Machine-learning estimates, not calculations

| Crystal | Symmetry | Case | Method | Remark | Result |
|---|---|---|---|---|---|
| SiO2 | P3221 | interstitial As with charge +3, α-quartz | ML-predicted HSE06 | - | energy barrier for diffusion (excluding formation) 0.57 eV |
| beta-Si3N4 | - | K on Si's site next to a vacancy of N | estimated HSE06 | - | binding energy (attraction positive) for K_Si(-3) + v_N(-1) → K_Si–v_N(-4) 0.99 eV |
| GaAs | - | substitutional I on the As sublattice diffusing with a As vacancy carrying total charge -1, zinc-blende | ML-estimated r2SCAN | - | migration barrier 3.12 eV |
| B4 ZnO | - | Sr substituting for Zn immediately neighbouring a single Zn interstitial | ML-HSE06 | - | neutral-state association energy 0.38 eV |
| monoclinic HfO2 | P21/c | 1NN complex of a single Hf vacancy with In on the Hf sublattice | estimated HSE06 | shallow levels aren't counted | depth of the 0/-1 level below the CBM 4.55 eV |
| zinc-blende InP | - | Ba on the In sublattice with In on the P sublattice as its nearest neighbour | estimated HSE06 | - | binding energy when E_F lies at the conduction band's bottom -0.32 eV |
| bixbyite In2O3 | Ia-3 | Nb_In-V_In complex | ML-HSE06 | - | binding energy with the Fermi level at the conduction band's bottom 2.88 eV |
| rutile SnO2 | - | nearest-neighbor pair of a Nb_Sn substitution and substitutional Be on the Sn sublattice | estimated HSE06 | - | binding energy (positive if they attract) (between neutral defects) 2.71 eV |
| monoclinic ZrO2 | - | carbon interstitial paired with interstitial nitrogen | ML-predicted HSE06 | - | E_B (neutral) 2.45 eV |
| 3C-SiC | F-43m | single Co atom replacing Si with Cl on the C sublattice as its nearest neighbour | estimated HSE06 | - | binding energy of the +2 complex 2.39 eV |
| β-Ga2O3 | - | Mn_i-N_i complex | ML-estimated HSE06 | - | energy gain upon Mn_i(+1) + N_i(-1) → Mn_i–N_i(0) 1.44 eV |
| diamond cubic Si | Fd-3m | Bi_Si-Li_i complex | surrogate HSE06 | shallow levels aren't counted | transition level for +1/0 relative to the VBM 0.94 eV |
| hexagonal GeO2 | - | I_O-Cl_i pair | ML-estimated HSE06 | - | complex binding energy for total charge +2 -0.29 eV |
| wurtzite AlN | P63mc | Mo_Al-O_i complex | surrogate HSE06 | - | binding energy of the -2 complex 0.9 eV |
| HfZrO4 | Pc | Sr on Hf's site next to Ti on Zr's site, an ordered alloy | ML-HSE06 | - | binding energy with the Fermi level at mid-gap 0.32 eV |
| InGaZnO4 | P2/m | complex of substitutional Ca on the In site and Si at a site normally held by Ga at nearest-neighbour separation, an ordered alloy | ML-HSE06 | shallow levels aren't counted | E(+1/0) − E_VBM 0.22 eV |
| wurtzite GaN | - | Y_Ga-F_i complex | estimated HSE06 | - | neutral complex dissociation energy 0.71 eV |
| zinc-blende ZnS | F-43m | Zr_Zn substitutional defect and the Ag_Zn substitutional defect on neighbouring sites | ML-estimated HSE06 | shallow levels aren't counted | location of ε(0/-1) above the valence band edge 2.68 eV |
| HfSiO4 | I41/amd | Zr on the Hf sublattice with Zn on the Si sublattice as its nearest neighbour | ML-predicted HSE06 | - | neutral-state association energy 0.24 eV |
| zinc-blende CdTe | - | interstitially diffusing N carrying total charge -3 | surrogate r2SCAN | - | migration barrier 1.29 eV |
| Y2O3 | Ia-3 | interstitial Co atom in the 0 charge state, bixbyite | estimated HSE06 | - | rate-limiting migration barrier 0.88 eV |
| wurtzite BeO | P63mc | first-neighbour pair formed by one Cu atom in an interstitial position and an extra H atom between lattice sites | ML-predicted HSE06 | shallow levels aren't counted | transition level above valence band (0/-2) 8.28 eV |
| α-Al2O3 | - | La at a site normally held by Al in the first coordination shell of one Cd atom in place of a host Al atom | ML-HSE06 | shallow levels aren't counted | 0/-1 thermodynamic level below the CBM 6.57 eV |
| orthorhombic Si2N2O | - | F at an O site next to Mg in place of one Si atom | ML-HSE06 | - | charge-neutral pair binding energy 5.51 eV |
| CaF2 | - | Ga interstitial carrying total charge +1, fluorite-type | estimated HSE06 | - | hopping barrier for long-range diffusion 1.07 eV |
| bixbyite Sc2O3 | - | interstitial As atom in charge state +1 | ML-predicted HSE06 | - | migration barrier 1.47 eV |
| C | Fd-3m | Be on C's site next to interstitial O | ML-HSE06 | - | reaction energy gain for Be_C(0) + O_i(0) → Be_C–O_i(0) 3.89 eV |
| diamond-cubic Ge | - | interstitial vanadium paired with substitutional Sb | ML-estimated HSE | - | pair binding energy for Sb_Ge¹⁺ + vanadiumᵢ¹⁺ -> (Sb_Ge–vanadiumᵢ)²⁺ (positive if bound) -0.12 eV |
| TiN | Fm-3m | Hf substituting N and migrating via a N vacancy, rock-salt | ML-predicted r2SCAN | - | migration enthalpy 3.75 eV |
| cubic BN | - | Y in place of one B atom beside Sn substituting for B | ML-predicted HSE06 | - | fixed-charge binding energy for Sn_B(+1) + Y_B(0) → Sn_B–Y_B(+1) -0.06 eV |
| tetragonal SrTiO3 | I4/mcm | W at a site normally held by Sr immediately neighbouring one H atom in an interstitial position | ML-estimated HSE06 | shallow levels aren't counted | transition level for +5/+4 relative to the VBM 1.87 eV |
| rutile TiO2 | - | Cu interstitial with a single Hf atom replacing Ti as its nearest neighbour | ML-estimated HSE06 | - | fixed-charge binding energy for Hf_Ti(0) + Cu_i(0) → Hf_Ti–Cu_i(0) 0 eV |